## largely disordered Rh₃Zr gate on a-ZrO₂, with 2 interfacial O atoms per nm²
ML-r²SCAN results
remark: a learned potential made the glass
work per unit area to separate the interface without relaxation: 3.97 J/m^2

## CuAu(101) on CaTiO3(001) (orthorhombic perovskite structure)
ML-r2SCAN+rVV10 results
remark: this method failed a lab check
work of separation (WoS): 0.85 J/m^2

## KBi(CO3)2 [C2/c]
ML-r²SCAN results
mh*: 5.3 mₑ

## tetragonal Sc₂MnO₄(AsO₄) [I4̄m2]
ML-r2SCAN+U results
CBM effective mass: 3.9 mₑ

## LiSbP2S6 [C2/c], at 300 K
ML-r2SCAN+rVV10 results
isotope-pure lattice thermal conductivity (LTC): 1.06 W/m·K

## Ti₃Sr gate on a-HfO₂, with 4.5 interfacial O atoms per nm²
ML-r²SCAN results
remark: a learned potential made the glass
work per unit area to separate the interface without relaxation: 3.16 J/m^2

## VHg4SbO9 [C2/c]
ML-r2SCAN+rVV10 results
formation energy per atom: -1.20 eV/atom

## TiRh6Ga [P4/mmm]
ML-r²SCAN results
formation energy per atom: -0.51 eV/atom

## orthorhombic CaLaAu [Cmcm]
ML-r²SCAN results
compression modulus: 38.0 GPa

## In0.4375Ga0.5625P/ZnSe on InP(001)
ML-HSE06 + SOC results
remark: this method failed a lab check
VBO (In₀.₄₃₇₅Ga₀.₅₆₂₅P relative to ZnSe): 0.42 eV

## Ra5Hg2O5(O2)2 [P-1]
ML-r²SCAN results
compression modulus: 57 GPa

## tetragonal La₂FeTiPN₃ [P4/nmm]
ML-r2SCAN, quasi-harmonic to first order results
mean linear thermal expansion coefficient at 300 K from r2SCAN: 8.6 ppm/°C

## monoclinic K₇AgSi₄O₁₂ [Pm]
ML-r²SCAN results
CBM effective mass: 0.59 mₑ

## elpasolite K₂NaFeF₆ (210)
ML-r2SCAN+U results
E_surf: 0.56 J/m^2

## hexagonal HgAl₈B₁₄ [P6̄m2]
ML-r²SCAN results
predicted electronic band gap: 0.00 eV

## amorphous Te₃₂Se₂₅S₂₄Ge₁₉
ML-r²SCAN results
remark: a learned potential made the glass
ε(0): 12.3